# ML estimates (not calculations)

| Crystal | Symmetry | Case | Functional | Remark | Result |
|---|---|---|---|---|---|
| CsTaWN4 | P-3 | N vacancy | ML-DFT-HSE06 | further charges may be stable | (+/0) defect level above the top of the valence band 2.4 eV |
| Be2 N8 Si5 | Pmn21 | - | ML-DFT-HSE06 | - | estimated band gap Eg 5.9 eV |
| Au1 C4 Zr6 | Cmcm | neutral Zr vacancy, in the zirconium-rich limit | ML-DFT-r2SCAN | - | energy of formation 4.4 eV |
| KCaFePb4O10 | P4/mmm | - | ML-DFT-r2SCAN | - | ΔEf -1.5 eV/atom |